# Output of a DFT surrogate for real and hypothetical materials

[ML-r²SCAN] Sc2Ti2N3 (C2/m, No. 12): estimated energy gap = 0.00 eV
[ML-r²SCAN] YAl3N4(111) surface (Pm-3m, No. 221): E_vac − E_VBM = 3.76 eV
[ML-r2SCAN with HSE06's shift] a-GeTeSe (atomic ratio Ge:Te:Se = 6:11:83) (remark: a learned potential made the glass; this method failed a lab check): estimated E_Tauc = 1.30 eV
[ML-r2SCANh] PbAg2SiSe4 (P3121, No. 152) (remark: without LO-TO splitting): highest phonon wavenumber at q = 0 (without LO–TO splitting) = 435 1/cm